Approximate values: calculated results with some random noise added.

For the association energy (isolated defects minus complex) for neutral defects for N-site O complexed with Al-site Sc in wurtzite AlN, the approximate hybrid DFT (HSE06) value is about 0.9 eV.
Entry for substitutional Sb complexed with substitutional Si in diamond-cubic Ge (Fd-3m, cubic): approximate hybrid DFT (HSE06) association energy (isolated defects minus complex) for neutral defects = -0.07 eV.
What does approximate hybrid DFT (HSE06) give for the association energy (isolated defects minus complex) for neutral defects of S-site Cl complexed with S-site O in 2H-WS2? about 0.4 eV.
Here the association energy (isolated defects minus complex) for neutral defects for Hf on Zr's site next to Ta on Zr's site in monoclinic ZrO2 (P21/c) is given by approximate hybrid DFT (HSE06) as 0.05 eV.
We report the approximate hybrid DFT (HSE06) association energy (isolated defects minus complex) for neutral defects for Ga-site Be complexed with the Li interstitial in wurtzite GaN (P63mc, hexagonal) as 3.64 eV.
Result for Si-site Zr complexed with the Li interstitial in alpha-quartz SiO2 (P3221, trigonal), approximate hybrid DFT (HSE06) level, association energy (isolated defects minus complex) for neutral defects: 1.79 eV.
For Zn on Ga's site next to interstitial Ga in wurtzite GaN (P63mc) (remark: Zn_Ga–Ga_i(0) has rearranged away from the named sites), the approximate hybrid DFT (HSE06) association energy (isolated defects minus complex) for neutral defects is about 4.0 eV.
Property: association energy (isolated defects minus complex) for neutral defects; system: O-site C complexed with Ga-site Si in beta-Ga2O3; approximate hybrid DFT (HSE06) value: 1.17 eV.
With exchange and correlation described by approximate hybrid DFT (HSE06), the association energy (isolated defects minus complex) for neutral defects for O-site F complexed with Zr-site Y in monoclinic ordered Hf0.5Zr0.5O2 (Pc, monoclinic, ordered arrangement of the alloy atoms) is about 5.03 eV.
In this work, the association energy (isolated defects minus complex) for neutral defects for N-site O complexed with Al-site Zn in wurtzite AlN (P63mc, hexagonal) at the approximate hybrid DFT (HSE06) level is about 5.85 eV.
We report the approximate hybrid DFT (HSE06) association energy (isolated defects minus complex) for neutral defects for Be on Al's site next to Si on Al's site in zinc-blende AlAs (F-43m) as about 2.90 eV.
The value we adopt for the approximate hybrid DFT (HSE06) association energy (isolated defects minus complex) for neutral defects of N on O's site next to S on O's site in β-Ga2O3 (C2/m) is -0.55 eV.
Approximate hybrid DFT (HSE06) predicts the association energy (isolated defects minus complex) for neutral defects for B on Si's site next to Be on Si's site in 4H-SiC (P63mc) to be 0.60 eV.
For the association energy (isolated defects minus complex) for neutral defects for Hf-site Si complexed with the O self-interstitial in orthorhombic HfO2 (Pca21, orthorhombic), the approximate hybrid DFT (HSE06) value is about 0.96 eV.
In the approximate hybrid DFT (HSE06) description of C-site Cl complexed with Si-site Ti in 4H-SiC, the association energy (isolated defects minus complex) for neutral defects is 0.68 eV.
Modelling Ga-site Cd complexed with P-site O in cubic GaP with approximate hybrid DFT (HSE06), one finds that the association energy (isolated defects minus complex) for neutral defects is 2.28 eV.
This section concerns Sn on In's site next to a vacancy of Ga in CuAu-I ordered InGaAs2 (P-4m2, an ordered alloy) (remark: Sn_In–v_Ga can rearrange into a lower defect; v_Ga can rearrange into a lower defect), whose association energy (isolated defects minus complex) for neutral defects in approximate hybrid DFT (HSE06) is 0.9 eV.
When an As-on-Ga antisite defect complexed with Ga-site Be in zinc-blende GaAs is treated with approximate hybrid DFT (HSE06), the association energy (isolated defects minus complex) for neutral defects is about 0.86 eV.
